Estimates, from a fitted model

# ML-estimated polycrystalline Poisson's ratio; ML-estimated Debye characteristic temperature [K]; ML-estimated enthalpy of formation ΔH_f [eV/at.]
Sr10GaSn4As13 = 0.25, 245, -0.9
Zn3K4Si3N10C2 = 0.30, 386, -0.69
Er2InFe2 intermetallic = 0.28, 257, -0.30
Ti2SiC = 0.21, 714, -0.9
CaZr6MnC4Ge3 = 0.22, 444, -0.8
Rb3DyBr3Cl3 = 0.30, 144, -2.3
gadolinium tungsten aluminum carbide Gd2W4Al3C3 = 0.25, 350, -0.36
LaTb3(CoAs)8 = 0.25, 337, -0.77